Q: What does ML-r2SCAN with HSE06 band edges give for Na vacancy in Na3BO3 (space group R-3c) (remark: further charges may be stable)?
A: The acceptor ionization energy (0/-1) is 1.67 eV.

Task: estimate the ML-r2SCAN result for La2O3(112) (space group No. 115) (from the bulk band edges).
Answer: valence band maximum below the vacuum level 4.77 eV

Q: What does ML-r2SCAN give for ScZn22Cu2Ag (space group No. 42)?
A: The free-carrier plasma frequency is 5.19 eV.

Task: estimate the ML-HSE06 result for N_O in RbNa2BO3 (space group No. 59) (remark: further charges may be stable).
Answer: acceptor ionization energy (0/-1) 3.18 eV

Q: What does ML-r2SCAN give for a dilute Ag solute in body-centered cubic Ta?
A: The impurity solution energy relative to its pure element is 1.00 eV.

Q: What does ML-RPBE give for HoAg4As2(211) (space group No. 225)?
A: The E_ads(C) from RPBE is 3.51 eV.

Task: estimate the ML-HSE06 result for MgUCu6P12 (space group No. 160).
Answer: estimated VBM–CBM gap 0.69 eV

Q: What does ML-r2SCAN give for Hf4InC2 (space group No. 63)?
A: The bulk resistivity at room temperature is 32.3 μΩ cm.

Task: estimate the ML-r2SCAN result for a dilute Zr solute in Pd (space group No. 225).
Answer: impurity solution energy relative to its pure element -3.67 eV

Task: estimate the ML model of the study of a defect (r2SCAN, against HSE06's band edges, with one trapped carrier's self-interaction removed) result for N_S in MnZn2CrS4 (space group No. 121) (remark: further charges may be stable).
Answer: defect formation energy at mid-gap under the most favorable growth conditions 1.97 eV

Task: estimate the ML-r2SCAN+U+rVV10 result for KSr2TaO5(001) (space group No. 1).
Answer: valence band maximum below the vacuum level 3.58 eV

Task: estimate the ML-r2SCAN result for La2Be2O5 (space group No. 15) (remark: without LO-TO splitting).
Answer: top zone-centre optical mode 836 1/cm

Q: What does ML-r2SCAN+rVV10 give for a film of Cu3VSe4(110) (P-43m) on Ca2AsI(10-14) (R-3m) (remark: this method failed a lab check)?
A: The work of separation W_sep is 0.82 J m⁻².

Q: What does ML-r2SCAN+rVV10 give for amorphous Sn21S65Se14 (remark: a learned potential made the glass)?
A: The mass per unit volume is 3.37 g cm⁻³.

Task: estimate the ML-r2SCAN result for Zr5Al3 (space group No. 62).
Answer: G-modulus 52 GPa

Task: estimate the ML-r2SCAN+rVV10 result for the Sb(0001)–1L-MoTe2 interface.
Answer: unrelaxed work of separation W_sep 0.27 J m⁻²

Q: What does ML-HSE06 give for Cs3(SeO4)F (space group No. 140)?
A: The estimated VBM–CBM gap is 5.97 eV.

Q: What does ML-r2SCAN give for Ru2VGa (space group Fm-3m)?
A: The bulk resistivity at room temperature is 24.8 μΩ cm.

Task: estimate the ML-PBEsol result for Fe21Co3Ni32B24 (space group No. 186).
Answer: G-modulus 107 GPa

Task: estimate the ML-r2SCAN result for Ga3Co6Pd8W(010) (space group No. 8).
Answer: work function 4.72 eV

Q: What does ML-r2SCAN+rVV10 give for a film of ThNi2(10-10) (P6/mmm) on SrF2(111) (Fm-3m) (remark: this method failed a lab check)?
A: The work of separation W_sep is 0.78 J m⁻².

Q: What does ML-r2SCAN, quasi-harmonic to first order give for Si2GeMo12Os2Rh (space group Cmme)?
A: The average linear CTE at 300 K (r2SCAN) is 6.4 ppm/°C.

Q: What does ML-r2SCAN+rVV10 give for LiBa2PaS5 (space group No. 71)?
A: The valence-band hole effective mass is 1.04 m_0.

Task: estimate the ML-r2SCAN result for Rb8V4NiMo3S16 (space group No. 139) (remark: without LO-TO splitting).
Answer: top zone-centre optical mode 487 1/cm

Q: What does ML-HSE06 give for Li5Cu3O6(10-4) (space group No. 1) (from the bulk band edges)?
A: The valence band maximum below the vacuum level is 5.29 eV.

Q: What does ML-r2SCAN+rVV10 give for a film of ZnS(110) (F-43m) on La2O2Se(01-11) (P-3m1) (remark: this method failed a lab check)?
A: The work of separation W_sep is 0.59 J m⁻².

Q: What does ML-r2SCANh give for HfZrTi2Bi2O11 (space group P-1)?
A: The ε_inf is 5.36.

Task: estimate the ML-r2SCAN+rVV10 result for a-Ta0.53Ti0.27Nb0.11Si0.09O2.32 (remark: a learned potential made the glass).
Answer: ΔE_form -3.06 eV per atom

Task: estimate the ML-r2SCAN+rVV10 with HSE06 band edges result for the PbSe(110) (Fm-3m)/CaMg2As2(10-11) (P-3m1) interface.
Answer: valence band step from CaMg2As2 to PbSe -0.15 eV

Task: estimate the ML-r2SCAN result for Gd4Au2O9 (space group No. 60).
Answer: valence-band hole effective mass 3.6 m_0

Task: estimate the ML-r2SCAN+rVV10 result for amorphous Bi46Ta43Hf11 oxide (remark: a learned potential made the glass).
Answer: modulus of elasticity in tension 72 GPa

Task: estimate the ML-r2SCAN+U result for Cr4Fe3CoO10 (space group No. 41).
Answer: average electron effective mass 4.1 m_0